Surrogate-model predictions

* cubic scandium fluoride (110) on a rock-salt magnesium oxide (100) substrate: ML-predicted r²SCAN+rVV10 work of separation per unit area 0.5 J/m2
* Fm-3m PrH2(110) on F-43m ZnSe(110): ML-predicted r²SCAN+rVV10 (remark: this method failed a lab check: work of separation) work of separation per unit area 1.39 J/m2
* orthorhombic SrSn(001) on a MAX-phase Ti$_{2}$AlN(0001) substrate: ML-predicted r²SCAN+rVV10 work of separation per unit area 2.11 J/m2
* tetragonal tin(110) on a fluorite-type nickel disilicide (111) substrate: ML-predicted r²SCAN+rVV10 work of separation per unit area 1.49 J/m2
* orthorhombic lanthanum gallate (001) on a cubic hafnium oxide (110) substrate: ML-predicted r²SCAN+rVV10 work of separation per unit area 1.58 J/m2
* P-3m1 PdTe2(0001) on P-3m1 La2O3(01-11): ML-predicted r²SCAN+rVV10 (remark: this method failed a lab check: work of separation) work of separation per unit area 0.53 J/m2
* δ-Ni$_{2}$Si(101) on an orthorhombic Sr$_{2}$Sn(001) substrate: ML-predicted r²SCAN+rVV10 (remark: this method failed a lab check: work of separation) work of separation per unit area 1.95 J/m2
* P6/mmm YbSi2(10-11) on Cmcm Y3Ge4(001): ML-predicted r²SCAN+rVV10 work of separation per unit area 2.1 J/m2
* β′-TaRu(101) on a rhombohedral KNdS$_{2}$(10$\bar{1}$4) substrate: ML-predicted r²SCAN+rVV10 (remark: this method failed a lab check: work of separation) work of separation per unit area 1.35 J/m2
* Fm-3m Th(100) on P3221 SiO2(10-11): ML-predicted r²SCAN+rVV10 (remark: this method failed a lab check: work of separation) work of separation per unit area 2.76 J/m2
* Pnma Nb2C(100) on P63mc BeO(10-10): ML-predicted r²SCAN+rVV10 (remark: this method failed a lab check: work of separation) work of separation per unit area 1.43 J/m2
* tetragonal Ti$_{5}$Se$_{4}$(110) on a sillenite bismuth silicon oxide (110) substrate: ML-predicted r²SCAN+rVV10 (remark: this method failed a lab check: work of separation) work of separation per unit area 1.37 J/m2
* fcc nickel(110) on a cubic sodium bromide (100) substrate: ML-predicted r²SCAN+rVV10 (remark: this method failed a lab check: work of separation) work of separation per unit area 0.67 J/m2
* Pm-3m ZrRh3(111) on I4/mcm Mo5Si3(101): ML-predicted r²SCAN+rVV10 work of separation per unit area 4.75 J/m2
* P6/mmm YB2(11-20) on Pbam PbZrO3(001): ML-predicted r²SCAN+rVV10 (remark: this method failed a lab check: work of separation) work of separation per unit area 1.63 J/m2
* cubic silver bromide (100) on a fluorite thorium dioxide (111) substrate: ML-predicted r²SCAN+rVV10 work of separation per unit area 0.51 J/m2
* R-3m RbTbS2(10-14) on F-43m CdTe(111)B: ML-predicted r²SCAN+rVV10 work of separation per unit area 0.52 J/m2
* bcc tantalum(111) on a trigonal BaMg$_{2}$Bi$_{2}$(0001) substrate: ML-predicted r²SCAN+rVV10 (remark: this method failed a lab check: work of separation) work of separation per unit area 2.58 J/m2
* tetragonal praseodymium oxybromide (001) on an orthorhombic barium titanate (100) substrate: ML-predicted r²SCAN+rVV10 work of separation per unit area 0.47 J/m2
* orthorhombic Pd$_{3}$Te$_{2}$(010) on a hexagonal Nb$_{4}$AlC$_{3}$(0001) substrate: ML-predicted r²SCAN+rVV10 work of separation per unit area 3.38 J/m2
* perovskite Ti$_{3}$AlC(100) on an orthorhombic Sr$_{3}$Sn$_{2}$O$_{7}$(100) substrate: ML-predicted r²SCAN+rVV10 (remark: this method failed a lab check: work of separation) work of separation per unit area 1.82 J/m2
* P-6m2 MoP(10-10) on I4/mmm Bi2O2Se(112): ML-predicted r²SCAN+rVV10 (remark: this method failed a lab check: work of separation) work of separation per unit area 0.61 J/m2
* rhombohedral PdCoO$_{2}$(01$\bar{1}$2) on an orthorhombic molybdenum trioxide (100) substrate: ML-predicted r²SCAN+rVV10 (remark: this method failed a lab check: work of separation) work of separation per unit area 0.72 J/m2
* hexagonal YCu$_{5}$(10$\bar{1}$0) on a rhombohedral nickel(II) sulfide (10$\bar{1}$1) substrate: ML-predicted r²SCAN+rVV10 work of separation per unit area 3.02 J/m2
* cubic scandium dodecaboride (110) on a cubic lutetium monosulfide (100) substrate: ML-predicted r²SCAN+rVV10 work of separation per unit area 2.69 J/m2
* hexagonal Pt$_{2}$Si$_{3}$(0001) on a trigonal lanthanum oxide (0001) substrate: ML-predicted r²SCAN+rVV10 (remark: this method failed a lab check: work of separation) work of separation per unit area 1.99 J/m2
* F-43m AlAs(110) on R-3m KYS2(0001): ML-predicted r²SCAN+rVV10 work of separation per unit area 0.22 J/m2
* Ccce AuSn4(010) on Fm-3m HfC(100): ML-predicted r²SCAN+rVV10 work of separation per unit area 1.66 J/m2
* Fm-3m MgS(100) on Pnma TcP3(100): ML-predicted r²SCAN+rVV10 work of separation per unit area 0.45 J/m2
* Pnma PtGe(001) on P63/mmc Zr2InN(0001): ML-predicted r²SCAN+rVV10 work of separation per unit area 3.78 J/m2
* calcium(001) in contact with wolframite-structured zinc tungstate (010): ML-predicted r²SCAN+rVV10 (remark: this method failed a lab check: a work of adhesion's change between two substrates) interface separation energy 1.88 J/m2
* monoclinic tantalum triselenide (001) on an α-Pt$_{2}$Si(101) substrate: ML-predicted r²SCAN+rVV10 work of separation per unit area 1.09 J/m2